Estimated by a model fitted to DFT

ML-HSE06 run on α-Al2O3, fluorine atom at an interstitial site next to interstitial nitrogen finished: binding energy for F_i(-1) + N_i(0) → F_i–N_i(-1) = 0.47 eV
ML-predicted HSE06 run on hexagonal GaN, F_i-K_i pair finished: binding energy of the pair in charge state +2 = -0.03 eV
surrogate HSE06 run on 4H-SiC (space group P63mc), Mg substituting for Si next to a Zn_C substitution finished: charge-conserving binding energy for Mg_Si(-2) + Zn_C(0) → Mg_Si–Zn_C(-2) = 0.88 eV
estimated HSE06 run on diamond-cubic Ge (space group Fd-3m), Mg on Ge's site next to interstitial F finished: fixed-charge binding energy for Mg_Ge(-2) + F_i(+1) → Mg_Ge–F_i(-1) = 1.31 eV
ML-estimated HSE06 run on β-Ga2O3 (space group C2/m), single N interstitial next to the Mo-on-Ga substitution finished: defect-pair binding energy for Mo_Ga(+1) + N_i(+1) → Mo_Ga–N_i(+2) = 0.46 eV
ML-predicted HSE06 run on diamond, complex of substitutional H on the C site and Y occupying one C site at nearest-neighbour separation finished: binding energy at E_F = the valence band's top = 6.83 eV
ML-predicted HSE06 run on Hf0.5Zr0.5O2 in hafnia's polar orthorhombic form, with Hf and Zr in alternate (001) planes, Re_Zr-Si_Hf complex finished: complex binding energy with E_F at mid-gap = 0.51 eV
ML-estimated HSE06 run on monoclinic HfO2, complex of Al in place of one Hf atom and Si on the O site finished: complex binding energy with E_F at the conduction band's bottom = 0.47 eV
ML-estimated HSE06 run on hexagonal La2O3, Fe-on-La substitution and a single La atom replacing O on neighbouring sites finished: binding energy (positive if they attract) (between neutral defects) = 3.4 eV
surrogate HSE06 run on anatase TiO2, Cl at an interstitial site with one Mg atom in place of a host Ti atom as its nearest neighbour finished: stabilization energy of the pair in Mg_Ti(-2) + Cl_i(-1) → Mg_Ti–Cl_i(-3) = 0.3 eV
estimated HSE06 run on α-quartz SiO2 (space group P3221), interstitial N atom and the Hf-on-Si substitution on neighbouring sites finished: binding energy (attraction positive) for Hf_Si(0) + N_i(+2) → Hf_Si–N_i(+2) = 0.53 eV
estimated HSE06 run on bixbyite In2O3 (space group Ia-3), empty O lattice site directly beside the Hf_In substitutional defect finished: neutral-state association energy = -0.56 eV
surrogate HSE06 run on silicon, Pd_Si substitutional defect with a single B atom replacing Si as its nearest neighbour finished: charge-conserving binding energy for B_Si(-1) + Pd_Si(0) → B_Si–Pd_Si(-1) = 0.1 eV
ML-estimated HSE06 run on wurtzite AlN, Mg_Al-Mo_Al complex finished: binding energy with the Fermi level at mid-gap = 0.59 eV
ML-predicted HSE06 run on β-Si3N4, complex of a Sc_Si substitution and a manganese interstitial finished: E_B (neutral) = 3.67 eV
surrogate HSE06 run on zinc-blende InP, B on In's site next to N on P's site finished: complex binding energy with E_F at the valence band's top = -0.3 eV
estimated HSE06 run on bulk 2H-MoS2, nearest-neighbour configuration of the N_i defect and a single Si atom replacing Mo finished: complex binding energy for total charge 0 = 1.54 eV
ML-HSE06 run on m-ZrO2, I substituting for O adjacent to C substituting for O finished: pair binding energy (C_O(+6) + I_O(+1) → C_O–I_O(+7)) = -0.15 eV